Predictions of a model fitted to DFT for real and hypothetical materials

## C₁₁H₁₀N₂O₅S in P1̄, triclinic
ML-r²SCAN+rVV10 results
mean electron mass: 8 m_e

## C₁₈H₁₅ClF₃NO in P1, triclinic
ML-r²SCAN+rVV10 results
mean electron mass: 7 m_e

## C₁₅H₁₃ClV₄O₂ in P1̄, triclinic
ML-r²SCAN+rVV10 results
mean electron mass: 13 m_e

## KPd₂ScF₈ in P1̄, triclinic
ML-r²SCAN+rVV10 results
mean electron mass: 4 m_e